These calculated values have been blurred a little, so none is exact

approximate HSE06 gives Ti on Si's site next to interstitial H in beta-Si3N4 (space group P63/m) a binding energy of the complex ((Ti_{Si}-Hᵢ)¹⁻ formed from Ti_{Si}⁰ + Hᵢ¹⁻, > 0 is attractive) of 1.13 eV.
approximate HSE06 gives Mg on Zr's site next to N on O's site in monoclinic ZrO2 (space group P21/c) (remark: Mg_Zr–N_O(+5) has rearranged away from the named sites; Mg_Zr–N_O(+5) may not be converged) an ε(5+/3+) − Ev of 1.13 eV.